Estimates only: a machine-learned model predicted what each named method would give, and no value below is a calculation or measurement. Some random noise has been added.

At the ML-predicted r2SCAN level, the work of separation for In(101) bonded to ZrO2(111) (baddeleyite structure) with 3.4e14 atoms/cm² of C in between (remark: not checked against measurements) is about 0.2 J/m².
Within ML-predicted HSE06, the neutral-state binding energy for substitutional Ni on the Cd site in the first coordination shell of one B atom in an interstitial position in CdTe comes to about 2.36 eV.
Property: defect binding energy (pair and separate parts all uncharged, positive means bound); system: a pair of adjacent defects in SnO comprising the Be_Sn substitutional defect and the P-on-O substitution; ML-predicted HSE06 value: 0.6 eV.
For CuAu(101) on WO2(100) (tugarinovite structure) with Cl at a dose of 1.2e15 cm^-2 trapped beneath the film (remark: not checked against measurements), the work of separation (relaxed separated slabs minus the joined interface, per unit area, with the impurity on its preferred side) at the ML-predicted r2SCAN level of theory is 1.4 J/m².
In this work, the relaxed work of separation (cost per unit area of detaching the film, with the impurity on the more favourable face) for TiN(001) deposited over B at 0.40 monolayer coverage on rock salt-type HfC(001) (remark: this method has passed no lab check, and failed one on pairs that react) at the ML-predicted r2SCAN+rVV10 level is 2.1 J/m².
Result for the NiAl(110)-on-HfSi2(101) (C49 structure) interface carrying an amount of P equivalent to 1/4 ML (remark: not checked against measurements), ML-predicted r2SCAN level, relaxed work of adhesion: about 2.0 J/m2.
Note on an interface holding N at 8.4 atoms per nm² between W(110) and ScB2(10-11) (aluminium diboride structure) (remark: this method has passed no lab check, and failed one on pairs that react): interfacial work of separation (both surfaces relaxed, impurity retained by the one that binds it more strongly) with ML-predicted r2SCAN+rVV10 is about 3.5 J/m2.
For substitutional Sb at the interface of Si(110) with an overlayer of Ta (remark: an idealized interface), the interfacial segregation energy (energy at the preferred interface site, taking the semiconductor interior as zero) expected from ML-predicted r2SCAN is -0.7 eV.
For reference, the ML-predicted r2SCAN+rVV10 relaxed adhesion energy (work per area to split the interface, minimized over which surface keeps the impurity) for α-cristobalite-type SiO2(101) coated with Pt(001), with F at a coverage of 1.17 ML at the boundary (remark: this method failed a lab check: a work of adhesion's change between two substrates) is about 0.68 J/m2.
For a system consisting of an interface between HfSi2 and SiGe(001) containing interstitial W (remark: an idealized interface), the ML-predicted r2SCAN segregation energy (best interface site versus semiconductor bulk, negative values favour pile-up) is -3.00 eV.
The ML-predicted HSE06 prediction for the defect-pair binding energy of a single N atom replacing O in the first coordination shell of Sn at a site normally held by In in InGaZnO4 (remark: all defects neutral) is about 1.8 eV.
Next is the Mn_i defect at the buried interface of MoN-covered Si(110) (remark: an idealized interface), where ML-predicted r2SCAN puts the solute segregation energy (energy with the dopant at its preferred interface site less that with it in the semiconductor) at about -0.9 eV.
